Output of a DFT surrogate.

* Ra2AsBr (R-3m), (10-11)-oriented surface: ML-r²SCAN r2SCAN-calculated sulfur adsorption energy ΔE_S -1.47 eV
* Sr2Ni2GeP (Cmc2_1), (001)-oriented surface: an ML model of the study of adsorption in HSE06+D4 (starting from r2SCAN's structures) adsorption energy E_ads of OH calculated using HSE06 with the D4 dispersion correction -1.72 eV